Estimated by a model fitted to DFT

* wurtzite AlN, B_Al–In_Al center: ML-HSE06 complex binding energy ((B_Al–In_Al) (q = +1) formed from B_Al (q = +1) + In_Al (q = 0), energy released on pairing) 0.28 eV
* alpha-Al2O3 (R-3c), Fe on Al's site next to interstitial vanadium (V, which isn't a vacancy): ML-HSE06 complex binding energy (Fermi level at the valence band maximum, energy released on pairing) -1.51 eV
* zinc-blende InP (F-43m), Li on In's site next to interstitial Cu: ML-estimated HSE06 complex binding energy ((Li_In–Cu_i) (q = -1) formed from Li_In (q = -2) + Cu_i (q = +1), energy released on pairing) 1.07 eV
* 4H-CSi, boron dopant on a carbon site adjacent to interstitial vanadium: surrogate HSE06 complex binding energy ((B_C–vanadium_i) (q = +2) formed from B_C (q = 0) + vanadium_i (q = +2), energy released on pairing) 2.41 eV
* diamond cubic Si (Fd-3m), Se on Si's site next to interstitial Cr: surrogate HSE06 complex binding energy ((Se_Si–Cr_i) (q = +1) formed from Se_Si (q = 0) + Cr_i (q = +1), energy released on pairing) 0.87 eV
* wurtzite GaN (P6_3mc, hexagonal), As_N–W_Ga center: estimated HSE06 complex binding energy (neutral defects, energy released on pairing) 0.62 eV
* h-BN, Re_B–V_B center: ML-estimated HSE06 complex binding energy (neutral defects, energy released on pairing) 5.58 eV
* bixbyite In2O3, Hf_In–Lu_In center: estimated HSE06 complex binding energy (neutral defects, energy released on pairing) 0.06 eV
* ZB AsGa, Be_Ga–Te_As center: ML-predicted HSE06 complex binding energy ((Be_Ga–Te_As) (q = 0) formed from Be_Ga (q = -1) + Te_As (q = +1), energy released on pairing) 0.48 eV
* HfO2 (Pca2_1, orthorhombic), La_Hf–V_Hf center: ML-estimated HSE06 complex binding energy ((La_Hf–V_Hf) (q = -5) formed from La_Hf (q = -1) + V_Hf (q = -4), energy released on pairing) -0.13 eV
* monoclinic ZrO2 (P21/c), Li on Zr's site next to interstitial Ni: estimated HSE06 complex binding energy (Fermi level at the conduction band minimum, energy released on pairing) 0.83 eV